Estimates, from a fitted model

# ML-estimated elastic constant c11 [GPa]; ML-estimated thermal conductivity [W/(m K)]
Pt0.92Pd0.08 349, 62
In$_{0.97}$Ti$_{0.03}$ 53, 30.4
Mn2.28Ga0.15Fe0.47Pb0.12Al1.98Ge3O12 269, 3.25
BaMg$_{0.44}$Nb$_{0.56}$Te$_{3}$ 59, 0.51
Sm2Pd2O 159, 15.7
Ni$_{1.02}$O$_{1.96}$S$_{0.04}$ 262, 19.9
Yb$_{2}$Cr$_{2}$FeSn$_{2}$S$_{11}$ 100, 1.28
Pt$_{0.92}$Ni$_{0.08}$ 347, 53
P4/mmm YScCo4Ge4 220, 27.6
AgGdF$_{4}$ 129, 1.40
Fm-3m CrCoIr 391, 31.5
Y$_{4}$PtIn 103, 2.87
Co$_{2}$O$_{3}$ 387, 17.2
Ir$_{0.9}$Pt$_{0.1}$ 556, 85
TiMo2S8 66, 2.15
BaNdFeCuO4.572S0.508 188, 2.10
Ta0.49W0.51 373, 86
Ta$_{3}$Si$_{2}$ 412, 20.0
Cs3K3V5I3O23 60, 0.98
Cr$_{5}$P$_{3}$ 249, 5.2
CaIn$_{3}$ (#221) 65, 56
NaSrF$_{3}$ 106, 2.86
Cr$_{7}$Ge 305, 7.7
Ho1.9Ce0.1Ti2O7 346, 1.92
Zr$_{0.7}$Hf$_{0.3}$Se$_{0.9}$ 182, 3.99
Ba$_{3}$CrSb$_{2}$O$_{9}$ 200, 2.09
CuCd 109, 167
Mg$_{3}$SnTe$_{2}$ 64, 4.85
NiB$_{2}$ 377, 49.6
Pd$_{1.43}$Mn$_{0.57}$Si 209, 11.2
Mn0.21Fe0.79 195, 25.5
Pr$_{4}$Pt$_{3}$ 98, 4.16